Rb3Sc3ZrSe8 (No. 166) by ML-r2SCAN+rVV10 => hole mass 0.55 m_e